Machine-learning estimates, not calculations

crystal, method, remark, result
film of hexagonal SrAg5(10-10) on β-Li3Sb(100), ML-predicted r²SCAN+rVV10, this method failed a lab check: work of separation, work per unit area to separate the interface into two free surfaces 1.18 J/m^2
film of bct In(101) on ζ-Fe2N-type V2C(010), ML-predicted r²SCAN+rVV10, -, work per unit area to separate the interface into two free surfaces 2.75 J/m^2
film of cubic Fe(110) on hexagonal InGaO3(10-10), ML-predicted r²SCAN+rVV10, this method failed a lab check: work of separation, work per unit area to separate the interface into two free surfaces 2.12 J/m^2
I4/mcm KN3(100) on I41/amd YVO4(100), ML-predicted r²SCAN+rVV10, -, work per unit area to separate the interface into two free surfaces 0.91 J/m^2
film of cubic SrPd2(111) on rhombohedral PdCoO2(01-12), ML-predicted r²SCAN+rVV10, -, work per unit area to separate the interface into two free surfaces 1.95 J/m^2
film of tetragonal Hf3Si2(100) on cubic HfN(100), ML-predicted r²SCAN+rVV10, -, work per unit area to separate the interface into two free surfaces 2.79 J/m^2
Ce(111)/TaN-terminated ε-TaN-structured TaN(11−21) stack, ML-predicted r²SCAN+rVV10, "this method has passed no lab check, and failed one on pairs that react", reversible work per unit area to separate the interface into two free surfaces 3.44 J/m^2
film of rutile-type RuO2(110) on tetragonal TiAl(110), ML-predicted r²SCAN+rVV10, -, work per unit area to separate the interface into two free surfaces 4.97 J/m^2
Cmcm VB(111) on Fd-3m MgCu2(111), ML-predicted r²SCAN+rVV10, -, work per unit area to separate the interface into two free surfaces 3.67 J/m^2
film of cubic Cs2TeBr6(111) on monoclinic LaNbO4(22-1), ML-predicted r²SCAN+rVV10, -, work per unit area to separate the interface into two free surfaces 0.42 J/m^2
film of tetragonal WSi2(110) on orthorhombic MoO3(100), ML-predicted r²SCAN+rVV10, this method failed a lab check: work of separation, work per unit area to separate the interface into two free surfaces 1.73 J/m^2
film of cubic RuAl(100) on tetragonal Cs2HgO2(110), ML-predicted r²SCAN+rVV10, this method failed a lab check: work of separation, work per unit area to separate the interface into two free surfaces 1.59 J/m^2
P21/m HfTe3(001) on P63mc CdSe(11-20), ML-predicted r²SCAN+rVV10, this method failed a lab check: work of separation, work per unit area to separate the interface into two free surfaces 0.24 J/m^2
P63/mmc V2AlC(0001) on Fd-3m MgCu2(111), ML-predicted r²SCAN+rVV10, -, work per unit area to separate the interface into two free surfaces 4.46 J/m^2
film of cubic MgSe2(100) on tetragonal BaHI(001), ML-predicted r²SCAN+rVV10, -, work per unit area to separate the interface into two free surfaces 0.54 J/m^2
film of hexagonal Be(10-10) on tetragonal Sn(110), ML-predicted r²SCAN+rVV10, -, work per unit area to separate the interface into two free surfaces 1.64 J/m^2
P21/m Y2S3(10-1) on Cmcm BaZnOS(010), ML-predicted r²SCAN+rVV10, -, work per unit area to separate the interface into two free surfaces 0.87 J/m^2
film of ε-Cu15Si4(110) on hexagonal Nb2AlC(10-10), ML-predicted r²SCAN+rVV10, -, work per unit area to separate the interface into two free surfaces 2.79 J/m^2
film of orthorhombic RuAs2(001) on cubic GaN(111)B, ML-predicted r²SCAN+rVV10, -, work per unit area to separate the interface into two free surfaces 2.75 J/m^2
P6/mmm VB2(10-11) on Pm-3m LaMg(110), ML-predicted r²SCAN+rVV10, -, work per unit area to separate the interface into two free surfaces 2.7 J/m^2
film of C54 RuAl2(001) on low-BaSi2O5(100), ML-predicted r²SCAN+rVV10, -, work per unit area to separate the interface into two free surfaces 0.35 J/m^2
film of C11b TaNi2(001) on cubic YSb(100), ML-predicted r²SCAN+rVV10, -, work per unit area to separate the interface into two free surfaces 2.82 J/m^2
film of C49 ZrSi2(021) on hexagonal YGa2(0001), ML-predicted r²SCAN+rVV10, -, work per unit area to separate the interface into two free surfaces 2.67 J/m^2
film of orthorhombic Rb2S3(100) on cubic Cu3VS4(110), ML-predicted r²SCAN+rVV10, -, work per unit area to separate the interface into two free surfaces 0.83 J/m^2